Estimates, from a fitted model

# ML-estimated bulk modulus B [GPa]; ML-estimated highest phonon frequency [cm⁻¹]
Zr₀.₉₅C₀.₀₅N₀.₈ = 226 568
InZr₂N = 157 495
Zn₂Si₃O₈ = 173 963
La₀.₉₅Ce₀.₀₅AgSb₂ = 70 155
VTe12 = 24.1 220
La₃O₄ = 111 407
CuTe3Pb4O12 = 58 764
Li₂Ir = 89 475